Estimated by a model fitted to DFT

compound & symmetry & case & method & result \\
\hline
CaF2 & Fm-3m & As on F's site next to Hf on Ca's site & surrogate DFT-HSE06 & binding energy (positive = bound) for ($\mathrm{As_{F}}$–$\mathrm{Hf_{Ca}}$)[-] formed from $\mathrm{As_{F}}$[2-] + $\mathrm{Hf_{Ca}}$[+] 2.15 eV \\
alpha-quartz SiO2 & P3221 & Re on Si's site next to interstitial Li & estimated DFT-HSE06 & binding energy (positive = bound) for ($\mathrm{Re_{Si}}$–$\mathrm{Li_{i}}$)[0] formed from $\mathrm{Re_{Si}}$[-] + $\mathrm{Li_{i}}$[+] 1.98 eV \\
wurtzite AlN & P63mc & As on N's site next to Re on Al's site & estimated DFT-HSE06 & binding energy (positive = bound) for n-type limit, E$_F$ = E$_c$ 0.88 eV \\
monoclinic zirconium(IV) oxide & - & Fe-W pair (FeZr–WZr) & ML-DFT-HSE06 & binding energy (positive = bound) for ($\mathrm{Fe_{Zr}}$–$\mathrm{W_{Zr}}$)[0] formed from $\mathrm{Fe_{Zr}}$[-] + $\mathrm{W_{Zr}}$[+] 0.57 eV \\
sphalerite-type cadmium(II) telluride & - & I-Fe pair ($\mathrm{I_{Te}}$–$\mathrm{Fe_{i}}$) & ML-DFT-HSE06 & binding energy (positive = bound) for ($\mathrm{I_{Te}}$–$\mathrm{Fe_{i}}$)[+] formed from $\mathrm{I_{Te}}$[+] + $\mathrm{Fe_{i}}$[0] 0.15 eV \\
beta-gallium sesquioxide & C2/m & Ge-W pair (GeGa–WGa) & surrogate DFT-HSE06 & binding energy (positive = bound) for neutral pair from neutral constituents -0.05 eV \\
diamond cubic elemental silicon & - & Zn-Na pair ($\mathrm{Zn_{Si}}$–$\mathrm{Na_{i}}$) & ML-predicted DFT-HSE06 & binding energy (positive = bound) for neutral pair from neutral constituents 1.58 eV \\
InGaZnO$_4$ (indium gallium zinc oxide) & P2/m & Ba-Hf pair (BaIn–HfZn), long-range-ordered alloy & ML-estimated DFT-HSE06 & binding energy (positive = bound) for neutral pair from neutral constituents 2.92 eV \\